Surrogate-model predictions

compound; system; theory; binding energy associated with F_O(+1) + Na_Hf(-3) → F_O–Na_Hf(-2) [eV]
monoclinic HfO2; first-neighbour pair formed by the Na_Hf substitutional defect and F on the O sublattice; ML-HSE06; 1.41